Machine-learning estimates, not calculations

Within estimated r2SCAN, diffusion of C-site Hf via C vacancies in diamond-cubic carbon (1- charge state) is found to have a migration barrier of 9.07 eV.
The Ga-Li pair (Ga_Ca–Li_Ca) in alpha-calcium difluoride was studied in ML-estimated HSE06 (remark: shallow levels aren't counted), where its charge-state transition level (+1/0) referenced to the VBM equals 1.1 eV.
Within ML-HSE06, In on Ga's site next to Si on As's site in zinc-blende GaAs (F-43m) is found to have an association energy (isolated defects minus complex) for In_Ga⁰ + Si_As⁻¹ → (In_Ga-Si_As)⁻¹ of -0.04 eV.
Within ML-estimated HSE06, the As-Mg pair (As_O–Mg_Sn) in rutile tin(IV) oxide (P4_2/mnm, No. 136) is found to have an association energy (isolated defects minus complex) for As_O⁺³ + Mg_Sn⁰ → (As_O-Mg_Sn)⁺³ of 5 eV.
Within ML-HSE06, the Al-S pair (Al_Si–S_N) in β-trisilicon tetranitride is found to have an association energy (isolated defects minus complex) for Al_Si⁻¹ + S_N⁻¹ → (Al_Si-S_N)⁻² of -0.37 eV.
Within ML-estimated HSE06, O on Hf's site next to Te on O's site in monoclinic HfO2 (P21/c) (remark: shallow levels aren't counted) is found to have a charge-state transition level (+2/0) referenced to the VBM of 2.25 eV.
Within ML-predicted HSE06, the Ca-O pair (Ca_Si–O_i) in low quartz (silicon(IV) oxide) is found to have an association energy (isolated defects minus complex) for Ca_Si⁻² + O_i⁰ → (Ca_Si-O_i)⁻² of 0.96 eV.
The Ga-Y pair (Ga_Ti–Y_Ti) in anatase titanium(IV) oxide (I4_1/amd, No. 141) was studied in ML-HSE06, where its association energy (isolated defects minus complex) for Ga_Ti⁻¹ + Y_Ti⁻¹ → (Ga_Ti-Y_Ti)⁻² equals -0.05 eV.
Within estimated r2SCAN, diffusion of As-site F via As vacancies in AlAs (aluminium arsenide) (3+ charge state) is found to have a migration barrier of 2.26 eV.
Within estimated HSE06, the Ag-K pair (Ag_Al–K_Al) in AlN (aluminium nitride) is found to have an association energy (isolated defects minus complex) for neutral pair from neutral constituents of 1.08 eV.
Within ML-HSE06, Ar_i diffusion in ZnO (zinc monoxide) (neutral charge state) is found to have a migration barrier of 0.84 eV.
Within ML-HSE06, the Ga-Fe pair (Ga_Sn–Fe_i) in α-tin(II) oxide (P4/nmm, No. 129) is found to have an association energy (isolated defects minus complex) for Ga_Sn⁻¹ + Fe_i⁺² → (Ga_Sn-Fe_i)⁺¹ of 0.96 eV.